Calculated results with some random noise added

When P migration by the vacancy mechanism in SiC (P63mc) (4H, on Si's site, paired with a vacancy of Si, charge -2, unpaired electrons: 1) is calculated with approximate r²SCAN, the energy barrier for migration within the (0 0 1) plane is 3.1 eV. When interstitial copper diffusion in WSe₂ (No. 194) (bulk 2H, charge state +1) is calculated with approximate r²SCAN, the energy barrier for migration within the (0 0 1) plane is 1.09 eV. We ran approximate r²SCAN on interstitial fluorine diffusion in BAs (No. 216) (zinc-blende, charge state +1) (remark: At the lowest form or the saddle a carrier is only weakly bound, and spreads over much of the supercell; The program warned of excitonic_instability at the lowest form or on the highest hop, so an electronic state may not be the lowest) and found that its barrier to long-range migration in three dimensions is 1.48 eV. When interstitial boron diffusion in In₂O₃ (No. 206) (bixbyite, charge state +3) is calculated with approximate r²SCAN, the barrier to long-range migration in three dimensions is 1.73 eV.